# Surrogate-model predictions (not simulated directly)

crystal & space group & case & theory & remark & result \\
\hline
BaAg2O2 & I41/amd & (100) surface & ML-r2SCAN & - & VBM depth below vacuum 4.05 eV \\
CsHg3H15C6Br & C2/c & - & ML-r2SCAN+rVV10 & - & estimated band gap 3.09 eV \\
BiCr2O8Y & #22 & - & ML-r2SCAN & - & m_h 3.7 m0 \\
a-B2O3 & - & - & ML-r2SCAN with HSE06's shift & a learned potential made the glass; this method failed a lab check & estimated optical band gap (Tauc) 8.06 eV \\